Neural-network predictions for possibly hypothetical materials (not simulated directly):

crystal & space group & method & K$_0$ [GPa] \\
\hline
LiNbO$_3$ (lithium niobate) & Pnna, no. 52 & ML-DFT-r2SCAN & 96 \\
La8Si3Sb3 & C2 & ML-r²SCAN+rVV10 & 57 \\
Ca2Mn12Al18Si6Ge & P-6m2 & ML-DFT-r2SCAN & 97 \\
CsYHgSe$_3$ & Cmcm, no. 63 & ML-r²SCAN+rVV10 & 28.5 \\
MnTi$_2$P$_4$ & Cm, no. 8 & ML-DFT-PBEsol & 145 \\
Sr2CoInO5 & Cmc21 & ML-r²SCAN+U & 95 \\
LuNi$_3$Cu$_2$ & R3m, no. 160 & ML-DFT-r2SCAN & 157 \\
YGa$_5$Co$_3$Ni$_6$ & Cmmm, no. 65 & ML-DFT-r2SCAN & 158 \\
MoMn$_2$Co & Fm$\bar{3}$m, no. 225 & ML-DFT-PBEsol & 239 \\
Zn$_5$Ga$_2$ & I4/mmm, no. 139 & ML-DFT-r2SCAN & 76 \\
K$_2$ScOsO$_6$ & Fm$\bar{3}$m, no. 225 & ML-DFT-r2SCAN & 152 \\
Ru$_{18}$Ni$_8$Sn & Im$\bar{3}$m, no. 229 & ML-DFT-r2SCAN & 278 \\
Al$_6$NiIr$_5$Pd$_8$Rh$_2$ & R3m, no. 160 & ML-DFT-r2SCAN & 220 \\
C(NH$_3$)Br$_3$ & P$\bar{1}$, no. 2 & ML-r²SCAN+rVV10 & 13.0 \\
Co$_3$Pa$_7$O$_{20}$ & C2/c, no. 15 & ML-DFT-PBEsol & 173 \\
Zn2N & Ia-3 & ML-DFT-PBEsol & 122 \\